Surrogate-model predictions

Rh(111) (Fm3̄m) deposited on ZrNi₃(0001) (P6₃/mmc) by estimated r2SCAN+rVV10 => W_sep 5.22 J m-2
Y₅Si₃(0001) (P6₃/mcm) deposited on NbB₂(0001) (P6/mmm) by estimated r2SCAN+rVV10 => W_sep 3.76 J m-2
P4/nmm CuMnAs(100) on P63/mmc Hf(10-10) by estimated r2SCAN+rVV10 => W_sep 3.24 J m-2
LaYO₃(001) (Pnma) deposited on TiS₃(001) (P2₁/m) by estimated r2SCAN+rVV10 => W_sep 0.61 J m-2